Estimated by a model fitted to DFT

- Pm-3m Ni3Si(111) on P63/mmc MoS2(0001): ML-predicted r2SCAN+rVV10 (remark: this method failed a lab check: work of separation) W_sep 1.09 J/m^2
- Ti₅Si₄(100) [P4₁2₁2]/Na₂O(111) [Fm3̄m] junction: ML-predicted r2SCAN+rVV10 (remark: this method failed a lab check: work of separation) W_sep 1.57 J/m^2
- Sr(101̄1) [P6₃/mmc]/SrAgP(101̄0) [P6₃/mmc] junction: ML-predicted r2SCAN+rVV10 (remark: this method failed a lab check: work of separation) W_sep 1.24 J/m^2
- Na(110) [Im3̄m]/Rb₂Te(110) [Fm3̄m] junction: ML-predicted r2SCAN+rVV10 (remark: this method failed a lab check: work of separation) W_sep 0.28 J/m^2
- R-3m Ti8C5(01-12) on Cmcm ScGe2(010): ML-predicted r2SCAN+rVV10 W_sep 2.75 J/m^2
- NbTe₄(110) [P4/mcc]/NbIr(101) [P4/mmm] junction: ML-predicted r2SCAN+rVV10 W_sep 2.18 J/m^2
- Ta₂GaC(0001) [P6₃/mmc]/Nd(0001) [P6₃/mmc] junction: ML-predicted r2SCAN+rVV10 W_sep 3.28 J/m^2
- PbBr₂(001) [Pnma]/YCuS₂(100) [Pnma] junction: ML-predicted r2SCAN+rVV10 W_sep 0.48 J/m^2
- Na(111) [Im3̄m]/MgTiO₃(0001) [R3̄] junction: ML-predicted r2SCAN+rVV10 (remark: this method failed a lab check: work of separation) W_sep 1.08 J/m^2
- R-3m RbTbS2(0001) on Pm-3m BaSnO3(100): ML-predicted r2SCAN+rVV10 W_sep 0.48 J/m^2
- Mo₃Ge(100) [Pm3̄n]/LuN(100) [Fm3̄m] junction: ML-predicted r2SCAN+rVV10 (remark: this method failed a lab check: work of separation) W_sep 2.5 J/m^2
- Si-terminated RuSi(111) (caesium chloride structure)–Pd(111) interface: ML-predicted r2SCAN+rVV10 (remark: this method has passed no lab check, and failed one on pairs that react) W_sep 4.29 J/m^2
- MgS(100) [Fm3̄m]/HfZrO₄(001) [P1̄] [baddeleyite (001)] junction: ML-predicted r2SCAN+rVV10 W_sep 1.77 J/m^2
- Cu₂GeTe₃(121) [Imm2]/BaMg₂Sb₂(0001) [P3̄m1] junction: ML-predicted r2SCAN+rVV10 (remark: this method failed a lab check: work of separation) W_sep 0.61 J/m^2
- V₂AlC(0001) [P6₃/mmc]/BN(111)A [F4̄3m] junction: ML-predicted r2SCAN+rVV10 (remark: this method failed a lab check: work of separation) W_sep 4.33 J/m^2
- Fm-3m YH2(110) on I-42d CuAlS2(110): ML-predicted r2SCAN+rVV10 (remark: this method failed a lab check: work of separation) W_sep 1.53 J/m^2